Machine-learning estimates for real and hypothetical materials (not simulated directly):

We ran ML-r2SCAN+U and HSE06 on Sr6TiV6Pb2O24 (P-1) and found that its static k value is 26.8.
We ran ML-r²SCAN on KH3P2O6 (I-4) (remark: without LO-TO splitting) and found that its highest Γ-point phonon frequency is 2946 cm-1.